Estimates, from a fitted model

Columns: ML-estimated direct gap E_g^d [eV]; ML-estimated energy gap [eV]; ML-estimated volume per atom [Å³]
B₀.₈Se₀.₂: 3.13, 2.83, 10.4
ScAgS₁.₈₅O₀.₁₅: 2.28, 2.03, 19.1
Mg₂O₇Os₂: 0.34, 0.16, 10.7
RbAg₂Te₄Sb: 0.61, 0.77, 33
AgSbPbSe₃: 1.01, 0.76, 26
CoCl₃: 2.58, 2.27, 21
Cr0.55Sn0.45Se (Pnma): 0.84, 0.54, 22
CsBAs₃: 1.68, 1.40, 28
Li₂TiZnS₄: 3.00, 2.35, 20
SnIn6Te10 (P3221): 1.16, 0.99, 35
K2Ta4O11 (R-3c): 4.53, 3.95, 13.6
LiBiI4 (Fd-3m): 2.26, 1.89, 38
NbCu₃O₄: 1.65, 1.80, 12.5
BSCl: 4.56, 4.19, 23
NdFe₂RhI₆O₂₁: 2.26, 1.96, 14.6
Rb2In2SeO3 (C2/c): 2.89, 2.51, 22